| Crystal | Theory | VBO (film − the substrate) [eV] |
|---|---|---|
| P(010) [Cmce] with a CuAlO2(10-10) [P63/mmc] overlayer | ML-r²SCAN+rVV10 with HSE06 band edges | -1.53 |
| Cmce BaSiN2(010) on P-4m2 InGaAs2(100) [zincblende (110)] | ML-r²SCAN+rVV10 with HSE06 band edges | 0.32 |
| Ge(110) [Fd-3m] with a MgI2(0001) [P-3m1] overlayer, lattice match 2 | ML-r²SCAN+rVV10 with HSE06 band edges | -2.27 |
| AgLaOS(001) [P4/nmm] with a ZrO2(111) [Fm-3m] overlayer | ML-r²SCAN+rVV10 with HSE06 band edges | -3.56 |